Estimated by a model fitted to DFT

| formula | case | method | complex binding energy for total charge -3 [eV] |
|---|---|---|---|
| alpha-Al2O3 | Li at a site normally held by Al immediately neighbouring Zn substituting for Al | ML-estimated HSE06 | -0.94 |